A fitted model's guesses for possibly hypothetical materials (not calculations).

Within ML-DFT-r2SCAN, Gd2O2(SeO4) (I41/acd) is found to have a total infrared intensity of 5659 km/mol.